# Output of a DFT surrogate for possibly hypothetical materials

We ran ML-r²SCAN with HSE06 band edges on a Sb substitutional on Pb (Sb_{Pb}) in Ca₂Pb (No. 62) (remark: further charges may be stable) and found that its transition level above valence band (+1/0) is 0.31 eV.

When a-GaScO₃ on a Ge substrate is calculated with ML-r²SCAN with hybrid band edges (remark: a learned potential made the glass; this method failed a lab check), the electron barrier is 1.72 eV.

We ran ML-r²SCAN+rVV10 with HSE06 band edges on Ag(111) on LiYF4(101) (scheelite structure) and found that its electron barrier is 4.19 eV.

We ran ML-r2SCAN on HfTa2Co8B3 (Amm2) and found that its shear modulus is 137 GPa.

When CaSO4 (Pnma) is calculated with ML-r2SCAN (remark: without LO-TO splitting), the top optical phonon is 1221 cm-1.

When the (110) face of Gd₂MoO₆ (No. 121) (from the bulk band edges) is calculated with ML-r2SCAN, the ionization energy is 7.04 eV.

We ran ML-r2SCAN on ErAs on CdZnTe2(110) and found that its interface energy is 0.30 J/m².

When the (110) face of In₂CrWO₈ (No. 65) (from the bulk band edges) is calculated with ML-HSE06, the ionization energy is 7.80 eV.

We ran ML-HSE06 on Hf₄ZrN₆ (No. 63) and found that its estimated band gap is 0.00 eV.

When a C vacancy (V_{C}) in GeC (No. 186) is calculated with ML-r²SCAN with HSE06 band edges (remark: further charges may be stable), the transition level above valence band (0/-1) is 2.14 eV.

When TaB2 on CdS(0001) is calculated with ML-r2SCAN, the interface energy is 0.34 J/m².

We ran ML-HSE06 on the (112) surface of LaTaO4 (I41/a) (from the bulk band edges) and found that its ionization energy is 8.21 eV.